A fitted model's guesses for known or invented materials (not first-principles results).

ML-r2SCAN meta-GGA gives the cobalt tin germanide CoSn6Ge2 in P-62m a ρ(300 K) of 38.8 μΩ-cm.

ML-r2SCAN meta-GGA predicts that Y2BiTeO8 in Cmmm has a ρ(300 K) of 35.2 μΩ-cm.

ML-r2SCAN meta-GGA predicts that intermetallic SrRhZn2Cu4 in P4/mmm has a ρ(300 K) of 13.1 μΩ-cm.

ML-r2SCAN meta-GGA predicts that the zirconium titanium nitride ZrTiN2 in P4/mbm has a ρ(300 K) of 28.8 μΩ-cm.